Machine-learning estimates, not calculations

formula, method, remark, work of separation [J m⁻²]
cubic ZrMo2(111)/orthorhombic barium chloride (001) junction, ML-estimated r2SCAN+rVV10, this method failed a lab check: work of separation, 0.9
face-centered cubic platinum(111)/tetragonal yttrium phosphate (110) junction, ML-estimated r2SCAN+rVV10, this method failed a lab check: work of separation, 0.82
bcc cesium(110)/antifluorite potassium sulfide (111) junction, ML-estimated r2SCAN+rVV10, this method failed a lab check: work of separation, 0.17
hexagonal Ta4AlC3(0001)/cubic Laves phase LuIr2(100) junction, ML-estimated r2SCAN+rVV10, -, 4.9
hexagonal niobium nitride (10-11)/trigonal BaMg2Bi2(10-11) junction, ML-estimated r2SCAN+rVV10, this method failed a lab check: work of separation, 1.6
CuAu-I-type platinum manganese (101)/hexagonal zinc oxide (10-10) junction, ML-estimated r2SCAN+rVV10, this method failed a lab check: work of separation, 1.71
orthorhombic iridium monosilicide (010)/orthorhombic cobalt sulfarsenide (120) junction, ML-estimated r2SCAN+rVV10, this method failed a lab check: work of separation, 2
cubic BaMoO3(100)/cubic YPd3(110) junction, ML-estimated r2SCAN+rVV10, -, 2.26